ML estimates for real and hypothetical materials.

amorphous In15Si85 by ML-r2SCAN+rVV10 (remark: a learned potential made the glass) => mass density (ρ) 4.0 g cm⁻³
K₂SnF₆·H₂O (space group No. 70), fluorine vacancy (V_{F}) by ML-hybrid DFT (HSE06) (remark: further charges may be stable) => charge-state transition level (+/0) referenced to the VBM 5.1 eV
diamond (111) with a Mo₃Ge overlayer by ML-r2SCAN with HSE06 band edges (remark: this method failed a lab check) => Schottky barrier Φ_n 4.2 eV
AlGaN₂ (0001̄) with a Mo overlayer by ML-r2SCAN with HSE06 band edges (remark: this method failed a lab check) => Schottky barrier Φ_n 1.9 eV
GdSb (100) (Fm3̄m)/ZnRh₂O₄ (100) (Fd3̄m) by ML-r2SCAN+rVV10 with HSE06 band edges (remark: this method failed a lab check; 4f levels left out) => Schottky barrier Φ_n 1.4 eV
ZrTi₄SnW₂N₇(123̄2) (space group No. 155) by ML-RPBE => DFT-RPBE CO adsorption energy -1.5 eV
Cu₂AlBS₄ (space group No. 82), substitutional indium on the aluminum site (In_{Al}) by ML-r2SCAN with HSE06 band edges (remark: further charges may be stable) => charge-state transition level (0/-) referenced to the VBM 2.7 eV
β-Al₁.₅In₀.₂₅Ga₀.₂₅O₃/β-AlInₓGa₁₋ₓO₃ (x = 0.5) heterojunction, pseudomorphic on β-Ga₂O₃(2̄01) by an ML model of a dielectric-dependent hybrid + spin-orbit coupling (remark: this method failed a lab check) => E_v(β-Al₁.₅In₀.₂₅Ga₀.₂₅O₃) - E_v(β-AlIn₀.₅Ga₀.₅O₃) -0.4 eV
ordered InTe₀.₅Se₂.₅(011̄2) (space group No. 164) by ML-r2SCAN+rVV10 => surface energy σ 0.3 J m-2
SnGe2Si (space group I-42d), (001) surface, from the bulk band edges by ML-DFT (r2SCAN) => ionisation energy 4.7 eV
C6H12N10O3 (space group P-1) by ML-hybrid DFT (HSE06) => estimated bandgap energy 4.1 eV
In₀.₈₁₂₅Al₀.₁₂₅Ga₀.₀₆₂₅As/In₀.₅Al₀.₅As₀.₇₅Sb₀.₂₅ heterojunction, pseudomorphic on InP(001) by ML-HSE06 + spin-orbit coupling (remark: this method failed a lab check) => E_v(In₀.₈₁₂₅Al₀.₁₂₅Ga₀.₀₆₂₅As) - E_v(In₀.₅Al₀.₅As₀.₇₅Sb₀.₂₅) -0.1 eV